Surrogate-model predictions

ML-HSE06 hybrid DFT gives Ba on Hf's site next to interstitial O in monoclinic HfO2 in P21/c (remark: shallow levels aren't counted) a (0/2-) charge transition level above the VBM of 1.88 eV. ML-estimated HSE06 hybrid DFT gives the Be–Y complex (Be_Zr–Y_Zr) in m-ZrO2 (remark: shallow levels aren't counted) a (0/-) charge transition level above the VBM of 1.02 eV. ML-estimated HSE06 hybrid DFT predicts that K on Ga's site next to Mg on Ga's site in beta-Ga2O3 in C2/m (remark: shallow levels aren't counted) has a (2-/3-) charge transition level above the VBM of 2.19 eV. ML-estimated HSE06 hybrid DFT predicts that the F–Li complex (F_O–Li_Al) in corundum (Al2O3) (remark: shallow levels aren't counted) has a (0/-) charge transition level above the VBM of 1.14 eV. ML-HSE06 hybrid DFT predicts that Sn on La's site next to a vacancy of O in hexagonal La2O3 in P-3m1 (remark: shallow levels aren't counted) has a (0/-) charge transition level above the VBM of 4.08 eV. surrogate HSE06 hybrid DFT gives the S–Cu complex (S_O–Cu_i) in cubic In2O3 (remark: shallow levels aren't counted) a (6+/4+) charge transition level above the VBM of 0.19 eV. surrogate HSE06 hybrid DFT predicts that the B–F complex (B_C–F_i) in cubic diamond (C) (remark: shallow levels aren't counted) has a (-/2-) charge transition level above the VBM of 1.68 eV. ML-HSE06 hybrid DFT predicts that the Be–Y complex (Be_B–Y_B) in zincblende BN (remark: shallow levels aren't counted) has a (+/0) charge transition level above the VBM of 0.62 eV. estimated HSE06 hybrid DFT predicts that the O–Be complex (O_C–Be_i) in 3C-SiC in F-43m, #216 (remark: shallow levels aren't counted) has a (4+/2+) charge transition level above the VBM of 0.27 eV. surrogate HSE06 hybrid DFT predicts that F on N's site next to a vacancy of N in wurtzite GaN in P63mc (remark: shallow levels aren't counted) has a (0/-) charge transition level above the VBM of 3.15 eV. ML-HSE06 hybrid DFT predicts that the S–Sc complex (S_O–Sc_Si) in quartz (SiO2) in P3221, #154 (remark: shallow levels aren't counted) has a (0/-) charge transition level above the VBM of 3.24 eV. ML-HSE06 hybrid DFT predicts that Si on Ga's site next to interstitial Li in zinc-blende GaP in F-43m (remark: shallow levels aren't counted) has a (2+/0) charge transition level above the VBM of 2.11 eV. ML-HSE06 hybrid DFT predicts that the Be–vacancy complex (Be_Si–Va_Si) in zincblende Si0.5Ge0.5 (an ordered alloy) (remark: shallow levels aren't counted) has a (-/2-) charge transition level above the VBM of 0.59 eV. ML-predicted HSE06 hybrid DFT gives the Cd–F complex (Cd_Ga–F_As) in zincblende GaAs (remark: shallow levels aren't counted) a (+/-) charge transition level above the VBM of 1.01 eV. estimated HSE06 hybrid DFT gives the vacancy–K complex (Va_N–K_i) in β-Si3N4 in P63/m, #176 (remark: shallow levels aren't counted) a (+/0) charge transition level above the VBM of 1.93 eV. ML-predicted HSE06 hybrid DFT predicts that Li on Hf's site next to Ta on Hf's site in HfZrO4 in Pc (an ordered alloy) (remark: shallow levels aren't counted) has a (4-/6-) charge transition level above the VBM of 5.51 eV.